Estimates for ideal, clean interfaces

At the ML-estimated r2SCAN+rVV10 level, Pm-3m MgAg(100) on P42/mnm ZnF2(110) (remark: this method failed a lab check: work of separation) shows a W_sep of 1.33 J/m2.
At the ML-estimated r2SCAN+rVV10 level, the Sr(001)/α-silicon nitride-type Si3N4(0001) interface (remark: this method failed its lab check) shows a W_sep of 1.82 J/m2.
At the ML-estimated r2SCAN+rVV10 level, MgTe2O5(001)/Sc2S3(001) shows a W_sep of 0.81 J/m2.
At the ML-estimated r2SCAN+rVV10 level, AlP(100)/BaSe(100) shows a W_sep of 0.93 J/m2.